Estimates from a network trained on simulations (not calculations):

BaCd$_2$O$_3$ in P$\bar{3}$m1, O monovacancy, growth conditions giving the lowest defect formation energy | ML-r2SCAN with HSE06 band edges (remark: further charges may be stable) | E$_{form}$ (E$_F$ at midgap): -0.96 eV
ZnIr2S4 in Pnma, interstitial H | an ML model of the study of a defect (r2SCAN, against HSE06's band edges) (remark: further charges may be stable) | ΔE$_f$ of the defect at midgap under optimal growth conditions for its formation: 1.80 eV
Mg$_2$HgSe$_3$ in Cc, Al-on-Mg substitution, growth conditions giving the lowest defect formation energy | ML-r2SCAN+rVV10 with HSE06 band edges (remark: further charges may be stable) | E$_{form}$ (E$_F$ at midgap): -0.27 eV
GeIrSe in P21, O on Se's site, in the growth that favours it most | ML-r2SCAN with HSE06 band edges (remark: further charges may be stable) | E$_{form}$ (E$_F$ at midgap): 1.72 eV
HgCd$_2$S$_3$ in Cc, Ag-on-Cd substitution | an ML model of the study of a defect (r2SCAN+rVV10, against HSE06's band edges) (remark: further charges may be stable) | ΔE$_f$ of the defect at midgap under optimal growth conditions for its formation: 0.66 eV
Ca2Al6O11 in I-42d, La on Ca's site, in the growth that favours it most | ML-r2SCAN with HSE06 band edges (remark: further charges may be stable) | E$_{form}$ (E$_F$ at midgap): -1.22 eV
LaY3Te6 in P21/m, Y vacancy, in the growth that favours it most | ML-r2SCAN with HSE06 band edges (remark: further charges may be stable) | E$_{form}$ (E$_F$ at midgap): 1.36 eV
Ba$_4$Hf$_3$O$_{10}$ in I4/mmm, vanadium-on-Hf substitution, growth conditions giving the lowest defect formation energy | ML-r2SCAN with HSE06 band edges (remark: further charges may be stable) | E$_{form}$ (E$_F$ at midgap): 0.91 eV
aluminum sulfide (Al$_2$S$_3$) in I4$_1$/amd, Cl-on-S substitution, growth conditions giving the lowest defect formation energy | ML-r2SCAN with HSE06 band edges (remark: further charges may be stable) | E$_{form}$ (E$_F$ at midgap): -0.34 eV
zirconia (ZrO$_2$) in P2$_1$/c, N-on-O substitution, growth conditions giving the lowest defect formation energy | ML-r2SCAN with HSE06 band edges (remark: further charges may be stable) | E$_{form}$ (E$_F$ at midgap): 1.57 eV
Lu2Ge2O7 in Fd-3m, interstitial Ga | an ML model of the study of a defect (r2SCAN, against HSE06's band edges, with one trapped carrier's self-interaction removed) (remark: further charges may be stable) | ΔE$_f$ of the defect at midgap under optimal growth conditions for its formation: 3.78 eV
Ag₃AuTe₂ in I4₁32, Te-site vacancy, optimal growth conditions for forming the defect | ML-r2SCAN with HSE06 band edges (remark: further charges may be stable) | E$_{form}$ (E$_F$ at midgap): 1.32 eV
Ca$_2$ZrTiSi$_2$O$_{10}$ in P$\bar{1}$, Cu-on-Zr substitution, growth conditions giving the lowest defect formation energy | ML-r2SCAN with HSE06 band edges (remark: further charges may be stable) | E$_{form}$ (E$_F$ at midgap): 1.32 eV
Cd$_4$BeSe$_5$ in I$\bar{4}$, Pr-on-Cd substitution, growth conditions giving the lowest defect formation energy | ML-r2SCAN+rVV10 with HSE06 band edges (remark: further charges may be stable) | E$_{form}$ (E$_F$ at midgap): 0.87 eV
CaScF$_5$ in C2/c, native Ca interstitial, growth conditions giving the lowest defect formation energy | ML-r2SCAN with HSE06 band edges (remark: further charges may be stable) | E$_{form}$ (E$_F$ at midgap): -2.01 eV
Mg3HgTe4 in P-43m, Li on Mg's site, in the growth that favours it most | ML-r2SCAN+rVV10 with HSE06 band edges (remark: further charges may be stable) | E$_{form}$ (E$_F$ at midgap): 0.39 eV
AcP in Fm-3m, Zr on Ac's site, in the growth that favours it most | ML-r2SCAN+rVV10 with HSE06 band edges (remark: further charges may be stable) | E$_{form}$ (E$_F$ at midgap): 0.33 eV
MgSn$_2$O$_3$ in Pnma, Si-on-Sn substitution, growth conditions giving the lowest defect formation energy | ML-r2SCAN with HSE06 band edges (remark: further charges may be stable) | E$_{form}$ (E$_F$ at midgap): 2.59 eV
Sr$_2$NbN$_3$ in C2/c, Mo-on-Nb substitution, growth conditions giving the lowest defect formation energy | ML-r2SCAN with HSE06 band edges (remark: further charges may be stable) | E$_{form}$ (E$_F$ at midgap): -0.77 eV
CdGeN2 in Pna21, interstitial H, in the growth that favours it most | ML-r2SCAN with HSE06 band edges (remark: further charges may be stable) | E$_{form}$ (E$_F$ at midgap): 0.41 eV
YSc$_3$O$_6$ in Ia$\bar{3}$, Zr-on-Sc substitution | an ML model of the study of a defect (r2SCAN, against HSE06's band edges) (remark: further charges may be stable) | ΔE$_f$ of the defect at midgap under optimal growth conditions for its formation: -1.63 eV
HgZnS2 in P-4m2, Au on Zn's site, in the growth that favours it most | ML-r2SCAN with HSE06 band edges (remark: further charges may be stable) | E$_{form}$ (E$_F$ at midgap): 0.86 eV
Mg$_3$Ti$_2$O$_7$ in Cmc2$_1$, native Ti interstitial, growth conditions giving the lowest defect formation energy | ML-r2SCAN with HSE06 band edges (remark: further charges may be stable) | E$_{form}$ (E$_F$ at midgap): -2.72 eV
BaSi7N10 in Pc, Al on Si's site, in the growth that favours it most | ML-r2SCAN with HSE06 band edges (remark: further charges may be stable) | E$_{form}$ (E$_F$ at midgap): 0.27 eV